A fitted model's guesses for real and hypothetical materials (not simulated directly):

With ML-r²SCAN, we obtain for the (102) surface of KTiSn6 (P4/mmm) a specific surface energy of 0.43 J m-2.

With ML-r2SCAN+rVV10 with HSE06 band edges, we obtain for a Ta2Se3 (10-1)/cubic ZnS (110) stack (remark: this method failed a lab check) an n-type SBH of 1.44 eV.

Calculations on the (102) surface of CaRhSi (Pnma) with ML-r²SCAN yield an electron work function of 2.85 eV.

Calculations on CdO/Al0.625Ga0.375N on GaN(0001) with ML-HSE06+SOC (remark: this method failed a lab check) yield a valence band offset ΔEv (positive if lower in Al0.625Ga0.375N) of 0.79 eV.

Calculations on Y3Si5 on 4H-SiC(000-1) with ML-r²SCAN yield an energy per unit interface area of 1.61 J m-2.

With ML-GW (G0W0 from r2SCAN), we obtain for YZr3Sc2Co3O15 (C2/c) an estimated band gap of 2.37 eV.

With ML-r²SCAN, we obtain for the tetragonal CuYOSe(102) surface (P4/nmm) (from the bulk band edges) a VBM depth below vacuum of 4.29 eV.

Calculations on the tetragonal Al2CuPdSm(100) surface (P4/nmm) with ML-r²SCAN yield an electron work function of 4.06 eV.